Ba4ZnSc3O12 (space group Im-3m) by ML-DFT-r2SCAN -> elastic modulus c12 85 GPa